## Sr0.5Ca0.5SnO3/PbHfO3 on KSbO3(001)
an ML model of a dielectric-dependent hybrid+SOC results
remark: this method failed a lab check
ΔEv (Sr0.5Ca0.5SnO3 relative to PbHfO3): -1.47 eV

## KTaO3/PbHf0.5Ge0.5O3 heterojunction, coherently strained to (001)-oriented KTaO3
an ML model of a dielectric-dependent hybrid+SOC results
remark: this method failed a lab check
ΔEv (KTaO3 relative to PbHf0.5Ge0.5O3): -0.91 eV

## β-Al0.75In0.5Ga0.75O3/β-Ga2O3 heterojunction, coherently strained to (010)-oriented β-In0.25Ga1.75O3
an ML model of a dielectric-dependent hybrid+SOC results
remark: this method failed a lab check
ΔEv (β-Al0.75In0.5Ga0.75O3 relative to β-Ga2O3): 0.00 eV

## KTaO3/AgTa0.25Nb0.75O3 heterojunction, coherently strained to (001)-oriented SrSnO3
an ML model of a dielectric-dependent hybrid+SOC results
remark: this method failed a lab check
ΔEv (KTaO3 relative to AgTa0.25Nb0.75O3): -0.70 eV

## BaSnO3/Ba0.5Pb0.5HfO3 heterojunction, coherently strained to (001)-oriented Ba0.5Pb0.5HfO3
an ML model of a dielectric-dependent hybrid+SOC results
remark: this method failed a lab check
ΔEv (BaSnO3 relative to Ba0.5Pb0.5HfO3): -0.86 eV

## SrSnO3/SrZrO3 heterojunction, coherently strained to (001)-oriented NdScO3
an ML model of a dielectric-dependent hybrid+SOC results
remark: this method failed a lab check
ΔEv (SrSnO3 relative to SrZrO3): -0.15 eV

## β-(In0.125Ga0.875)2O3/β-(Al0.625Ga0.375)2O3 heterojunction, coherently strained to (001)-oriented β-AlGaO3
an ML model of a dielectric-dependent hybrid+SOC results
remark: this method failed a lab check
ΔEv (β-In0.25Ga1.75O3 relative to β-Al1.25Ga0.75O3): 0.28 eV

## β-(Al0.625Ga0.375)2O3/β-Al0.75In0.5Ga0.75O3 heterojunction, coherently strained to (001)-oriented β-Al0.5In0.5GaO3
an ML model of a dielectric-dependent hybrid+SOC results
remark: this method failed a lab check
ΔEv (β-Al1.25Ga0.75O3 relative to β-Al0.75In0.5Ga0.75O3): -0.21 eV

## BaSn0.5Ge0.5O3/LaScO3 heterojunction, coherently strained to (001)-oriented KTaO3
an ML model of a dielectric-dependent hybrid+SOC results
remark: this method failed a lab check
ΔEv (BaSn0.5Ge0.5O3 relative to LaScO3): -0.28 eV

## YInO3/YLuO3 heterojunction, coherently strained to (001)-oriented PbTiO3
an ML model of a dielectric-dependent hybrid+SOC results
remark: this method failed a lab check
ΔEv (YInO3 relative to YLuO3): -0.25 eV

## YScO3/K0.5Na0.5NbO3 heterojunction, coherently strained to (001)-oriented K0.5Ag0.5TaO3
an ML model of a dielectric-dependent hybrid+SOC results
remark: this method failed a lab check
ΔEv (YScO3 relative to K0.5Na0.5NbO3): -0.15 eV

## PbZr0.75Ti0.25O3/K0.5Na0.5SbO3 on PbTiO3(001)
an ML model of a dielectric-dependent hybrid+SOC results
remark: this method failed a lab check
ΔEv (PbZr0.75Ti0.25O3 relative to K0.5Na0.5SbO3): 1.54 eV